Crystal & Symmetry & System & Functional & Remark & Result \\
\hline
1L MoS$_{2}$ on a TiS$_{2}$ electrode & - & - & ML-r2SCAN+rVV10 with HSE06 band edges & this method failed a lab check & electron barrier 1.61 eV \\
I41/amd TiO2(101) on P63mc ZnO(10-10) & - & - & ML-r2SCAN+rVV10 with HSE06 band edges & - & valence offset (film less substrate) -1.03 eV \\
TaAl$_{3}$ on a Si (001) substrate, with interfacial S & - & - & ML-r2SCAN & - & interface energy 1.03 J/m² \\
LaPtBi & F-43m & (110) surface, from the bulk band edges & ML-HSE06 & - & ionization energy 3.47 eV \\
half-Heusler LiAlSi (100) on rhombohedral Al$_{2}$O$_{3}$ (0001) & - & - & ML-r2SCAN+rVV10 with HSE06 band edges & - & valence offset (film less substrate) 4.71 eV \\
(103)-oriented intermetallic Ga$_{5}$Mo$_{4}$ surface & I4/mmm & - & ML-r2SCAN & - & surface energy 1.52 J/m2 \\
tetragonal NbP (103)/tetragonal GeO$_{2}$ (100) Schottky contact & - & - & ML-r2SCAN+rVV10 with HSE06 band edges & this method failed a lab check & electron barrier 0.25 eV \\
Mo4TcSi3 & I4/mcm & - & ML-r2SCAN & - & energy of formation -0.39 eV/atom \\